* ZnMnTiO4 (Cc): ML-r2SCAN+U and HSE06 ε_inf 4.51
* TiAl(101) on Ti-ended PbTiO3(100) (tetragonal perovskite structure): ML-r2SCAN+rVV10 with HSE06 band edges electron injection barrier 0.28 eV
* anatase-structured TiO₂(001)–NiAl(110) interface: ML-r2SCAN+rVV10 with HSE06 band edges electron injection barrier 0.11 eV
* a-As₀.₄₉Sb₀.₁₈Se₀.₃₃: ML-r2SCAN+D3 (remark: a learned potential made the glass) ΔE_form 0.02 eV per atom
* MgBe7S8 (C2): ML-B3LYP (remark: without LO-TO splitting) highest optical phonon frequency at Γ 620 cm^-1
* monoclinic TiAs₃O₈ (Cm, #8): ML-r2SCAN+U CBM effective mass 4.8 mₑ
* trigonal CeCu₆Ga₂ (P31m, #157): ML-r2SCAN predicted band gap 0.00 eV
* KSr6P3H4 (Fm-3m): ML-r2SCAN+rVV10 effective mass of a hole (m*h) 1.75 mₑ
* amorphous Si80Al15B5 oxynitride with 59% N: ML-r2SCAN (remark: a learned potential made the glass) static dielectric constant 7.09
* tetragonal TaRu₃Ga₂ (P4/mmm, #123): ML-r2SCAN predicted band gap 0.00 eV
* orthorhombic Ca₇PbTi₁₆O₄₀ (Fmm2, #42), O monovacancy (V_{O}): ML-r2SCAN with HSE06 band edges (remark: further charges may be stable) (+1/0) level relative to the valence band maximum 3.69 eV
* Ta2Rh2InSb (I-42d): ML-r2SCAN CBM effective mass 0.42 mₑ